{"compound": "ZnO(0001) with a Ta5Si3 overlayer", "method": "ML-r²SCAN with HSE06 band edges", "remark": "this method failed a lab check", "n-SBH [eV]": -0.62}
{"compound": "Au8Zn3Al2", "space_group": "Cmmm", "method": "ML-r2SCAN", "predicted bandgap [eV]": 0.00}
{"compound": "SrBiVO5", "space_group": "Pbca", "method": "ML-r²SCAN+U", "modulus of elasticity in shear [GPa]": 32.1}
{"compound": "TaNbV2O10", "space_group": "P4/n", "system": "300 K", "method": "ML-r2SCAN", "lattice thermal conductivity κ_pure of isotopically pure material [W m-1 K-1]": 4.2}
{"compound": "CuSbScO5", "space_group": "C2/c", "method": "ML-r2SCAN", "heat of formation [eV/atom]": -2.02}
{"compound": "largely disordered BaTa–Al2O3 interface", "method": "ML-r2SCAN", "remark": "a learned potential made the glass; this method failed a lab check", "effective metal work function [eV]": 3.08}
{"compound": "CaNi3", "space_group": "P-4m2", "method": "ML-r2SCAN", "modulus of elasticity in shear [GPa]": 48.9}
{"compound": "Ba2OTe", "space_group": "P4/nmm", "system": "Mo dopant on an O site", "method": "ML-HSE06", "remark": "further charges may be stable", "transition level ε(+/0) measured from the VBM [eV]": 1.83}
{"compound": "KAc2W2O12", "space_group": "R-3m", "method": "ML-r2SCAN", "modulus of elasticity in shear [GPa]": 31.3}
{"compound": "Ti3B4(001)/Rb2PtCl6(110) interface", "method": "ML-r²SCAN+rVV10", "remark": "this method failed a lab check", "separation work [J/m²]": 1.84}
{"compound": "Ca2YBiTe6", "space_group": "P-4", "method": "ML-HSE06", "ε_inf": 12.4}
{"compound": "Ba2Pt2Mg3Sn", "space_group": "Cm", "method": "ML-r2SCAN", "compression modulus [GPa]": 42.0}
{"compound": "RbLi3Y4Sb6Ir2", "space_group": "P-6m2", "method": "ML-r²SCAN+rVV10", "plasma frequency [eV]": 2.63}
{"compound": "MoBSe3", "space_group": "P-3m1", "method": "ML-r²SCANh", "heat of formation [eV/atom]": -0.57}
{"compound": "K2LiPrH6", "space_group": "P21/c", "method": "ML-r2SCAN", "remark": "without LO-TO splitting", "maximum zone-center phonon frequency (no LO-TO splitting) [cm⁻¹]": 1310}
{"compound": "Mg2TiIr2", "space_group": "Cmmm", "system": "Ir and Mg on each other's sites, charge: 0", "method": "ML-r2SCAN", "close anti-site pair energy [eV]": 2.42}
{"compound": "Na6Dy2Fe3O10", "space_group": "Cmce", "method": "ML-r²SCAN+U", "me* [m0]": 4.2}
{"compound": "Hf3Be2MgC", "space_group": "Fd-3m", "method": "ML-r2SCAN", "predicted bandgap [eV]": 0.00}
{"compound": "CaAlGaO4", "space_group": "P4_122", "system": "neutral missing O atom, under oxygen-rich conditions", "method": "ML-r²SCAN+U", "defect formation energy [eV]": 5.54}
{"compound": "Li-terminated γ-LiAlO2-type LiAlO2(101)–CuZn(110) interface", "method": "ML-r²SCAN+rVV10 with HSE06 band edges", "n-SBH [eV]": 2.87}
{"compound": "MnCO3", "space_group": "Pnma", "method": "ML-r²SCAN+rVV10", "heat of formation [eV/atom]": -1.78}
{"compound": "amorphous Nb67Ga20Ta13 oxide", "method": "ML-r²SCAN+rVV10", "remark": "a learned potential made the glass", "energy of formation from the elements [eV/atom]": -2.73}
{"compound": "Y2ThO4ClF", "space_group": "Cc", "method": "ML-r²SCAN+rVV10", "heat of formation [eV/atom]": -3.90}
{"compound": "Y5Ge2Sb", "space_group": "I4/mcm", "method": "ML-PBEsol", "modulus of elasticity in shear [GPa]": 37.7}